Estimates for ideal, clean interfaces

formula	functional	remark	work of separation W_sep [J m-2]
rock-salt HoS(100)/hexagonal Zn(0001) interface	ML-r²SCAN+rVV10	-	1.2
1T'-MoTe2(001)/tetragonal La2O2Te(103) interface	ML-r²SCAN+rVV10	this method failed a lab check: work of separation	0.43
hexagonal Ta4AlC3(0001)/hexagonal Tm(10-11) interface	ML-r²SCAN+rVV10	-	3.45
P63/mcm Y5Ge3(10-10) on Pm-3m SrZrO3(100)	ML-r²SCAN+rVV10	this method failed a lab check: work of separation	1.84
orthorhombic HfSi2(021)/bcc Mo(110) interface	ML-r²SCAN+rVV10	-	4.04
tetragonal NbAs(101)/hexagonal Re(10-10) interface	ML-r²SCAN+rVV10	-	4.07
cubic BaF2(110)/perovskite GdGaO3(001) interface	ML-r²SCAN+rVV10	-	1.1
R-3m RbTbSe2(10-14) on R-3c NaNO3(10-11)	ML-r²SCAN+rVV10	-	0.43
tetragonal Nb4N5(100)/hexagonal Mo2GaC(0001) interface	ML-r²SCAN+rVV10	-	3.62
cubic V3Si(111)/tetragonal Ca4Sb2O(001) interface	ML-r²SCAN+rVV10	this method failed a lab check: work of separation	1.45
hexagonal Ta2AlC(0001)/tetragonal SrGa4(112) interface	ML-r²SCAN+rVV10	-	3.24
La(001)/C49-type TiSi2(001) interface	ML-r²SCAN+rVV10	this method has passed no lab check, and failed one on pairs that react	2.39
hexagonal Be(0001)/orthorhombic NbB(001) interface	ML-r²SCAN+rVV10	-	3.61
Cmmm BiTi8O7(010) on I41/amd Mg2NF(101)	ML-r²SCAN+rVV10	this method failed a lab check: work of separation	0.95
Fm-3m CoSi2(110) on Pm-3m BaSnO3(100)	ML-r²SCAN+rVV10	this method failed a lab check: work of separation	1.81
cubic MgPd(111)/cubic CoAl(100) interface	ML-r²SCAN+rVV10	-	3.65